Properties predicted by machine learning for materials that may not exist (not first-principles results):

Calculations on trigonal SmCaN (space group P3m1) with ML-r2SCAN+rVV10 (remark: 4f levels left out) yield an estimated electronic band gap of 0.00 eV. With ML-r2SCAN, we obtain for trigonal Ba₂SnS₃ (space group P3̄m1) a ΔE_f of -1.70 eV/atom. With ML-r2SCAN, we obtain for tetragonal Ni₄AgZn₄Al (space group P4/m) a ΔE_f of -0.24 eV/atom. With ML-r2SCAN+rVV10, we obtain for triclinic Ca₄Zn₄Sb₃Te₃ (space group P1̄) (absolute temperature 300 K) a phonon thermal conductivity of the isotopically pure crystal of 1.50 W m-1 K-1. Calculations on fluorine at the sulfur position in cubic Na₂S (sodium monosulfide) (space group Fm3̄m) with ML-r2SCAN with HSE06 band edges (remark: further charges may be stable) yield a donor level (+1/0) above E_v of 2.96 eV. Calculations on monoclinic Mg₅MoSe₆ (space group C2/m) with ML-r2SCAN yield a conduction-band effective mass of 1.61 m₀. With ML-r2SCAN+rVV10, we obtain for bilayer TaSe₂Cl₂ (remark: this method failed a lab check) a separation energy per unit area of 0.234 J m⁻². Calculations on orthorhombic C₅H₅AuClOP (space group Fdd2) with ML-r2SCAN+rVV10 yield a conduction-band effective mass of 2.47 m₀. Calculations on hexagonal Y₂Te₃N₆ (0001) (space group P6₃/mcm) with ML-r2SCAN yield a VBM depth below vacuum of 4.86 eV. With ML-r2SCAN, we obtain for hexagonal Ca₅La₂Al₂IrO₁₃Cl (space group P6₃/mmc) a conduction-band effective mass of 7.0 m₀. Calculations on MgAg on 4H-SiC(0001) with ML-r2SCAN with HSE06 band edges (remark: this method failed a lab check) yield a Schottky barrier height for electrons of 1.43 eV. With ML-r2SCAN, we obtain for the (201) surface of Pt2AuIn2 (space group P4/mbm) an E_vac − E_F of 4.60 eV.